Machine-learning estimates, not calculations

At the surrogate r2SCAN+rVV10 level, Rb3AuO (110) (Pm-3m) on a Ge (110) (Fd-3m) substrate shows a work of separation of 0.6 J m-2.

At the surrogate r2SCAN+rVV10 level, orthorhombic perovskite-type YAlO3 (100) with a Ce (111) overlayer (remark: this method failed a lab check: a work of adhesion's change between two substrates) shows a work of separation of 1.9 J m-2.

At the surrogate r2SCAN+rVV10 level, ScPt3 (110) (Pm-3m) on a SrZrO3 (110) (Pm-3m) substrate (remark: this method failed a lab check: work of separation) shows a work of separation of 2 J m-2.

At the surrogate r2SCAN+rVV10 level, LaPd3 (110) (Pm-3m) on a Co2Si (100) (Pnma) substrate shows a work of separation of 3.6 J m-2.

According to surrogate r2SCAN+rVV10, Im-3m Mo(110) on P63/mmc Ti2InN(0001) has a work of separation of 5.2 J m-2.

According to surrogate r2SCAN+rVV10, Fm-3m NaF(100) on I41/amd NbBO4(110) has a work of separation of 0.2 J m-2.

According to surrogate r2SCAN+rVV10, Ta5Si3 (211) (I4/mcm) on a ScS (100) (Fm-3m) substrate has a work of separation of 1.7 J m-2.

At the surrogate r2SCAN+rVV10 level, Ni(111) on RuSi(110) (caesium chloride structure) (remark: this method has passed no lab check, and failed one on pairs that react) shows a work of separation of 4 J m-2.

According to surrogate r2SCAN+rVV10, Ta2O5 (100) (C2/c) on a Si2N2O (100) (Cmc2_1) substrate has a work of separation of 3.1 J m-2.

According to surrogate r2SCAN+rVV10, V3B2 (100) (P4/mbm) on a La2O2S (0001) (P-3m1) substrate (remark: this method failed a lab check: work of separation) has a work of separation of 1.7 J m-2.

According to surrogate r2SCAN+rVV10, LiPd (0001) (P-6m2) on a ScF3 (100) (Pm-3m) substrate (remark: this method failed a lab check: work of separation) has a work of separation of 1.1 J m-2.

According to surrogate r2SCAN+rVV10, PdCu3 (100) (Pm-3m) on a ZnCr2O4 (100) (Fd-3m) substrate (remark: this method failed a lab check: work of separation) has a work of separation of 2.1 J m-2.

At the surrogate r2SCAN+rVV10 level, V2AlC (0001) (P6_3/mmc) on a LaRh (010) (Cmcm) substrate shows a work of separation of 2.8 J m-2.

At the surrogate r2SCAN+rVV10 level, CoSi (100) (P2_13) on a TaNi2 (001) (I4/mmm) substrate shows a work of separation of 4.6 J m-2.

At the surrogate r2SCAN+rVV10 level, Mg (0001) (P6_3/mmc) on an AlGaAs2 (100) (P-4m2) [zincblende (110)] substrate (remark: this method failed a lab check: work of separation) shows a work of separation of 1.1 J m-2.

At the surrogate r2SCAN+rVV10 level, MoGe2 (101) (Pnma) on a HgCdTe2 (100) (P-4m2) [zincblende (110)] substrate (remark: this method failed a lab check: work of separation) shows a work of separation of 1.1 J m-2.

According to surrogate r2SCAN+rVV10, PdSi (101) (Pnma) on a PtAl (100) (P2_13) substrate has a work of separation of 2.5 J m-2.

According to surrogate r2SCAN+rVV10, Ba2Nb5O9 (001) (P4/mmm) on a MnAs (10-10) (P6_3/mmc) substrate has a work of separation of 0.8 J m-2.

At the surrogate r2SCAN+rVV10 level, Nb5N6 (0001) (P6_3/mcm) on a HfPdSn (100) (F-43m) substrate (remark: this method failed a lab check: work of separation) shows a work of separation of 2.2 J m-2.

According to surrogate r2SCAN+rVV10, WSi2 (001) (I4/mmm) on a Ba3SiO5 (001) (I4/mcm) substrate (remark: this method failed a lab check: work of separation) has a work of separation of 1.6 J m-2.

According to surrogate r2SCAN+rVV10, WC (10-10) (P-6m2) on a SrRuO3 (010) (Pnma) substrate has a work of separation of 2.5 J m-2.

At the surrogate r2SCAN+rVV10 level, TiGa3 (101) (I4/mmm) on a ZrS2 (0001) (P-3m1) substrate (remark: this method failed a lab check: work of separation) shows a work of separation of 0.8 J m-2.

At the surrogate r2SCAN+rVV10 level, Cu (111) (Fm-3m) on a La3TaO7 (110) (Cmcm) substrate (remark: this method failed a lab check: work of separation) shows a work of separation of 1.1 J m-2.

At the surrogate r2SCAN+rVV10 level, Nb-terminated aluminium diboride-type NbB2 (0001) with a Cu3Au (111) overlayer (remark: this method has passed no lab check, and failed one on pairs that react) shows a work of separation of 4.1 J m-2.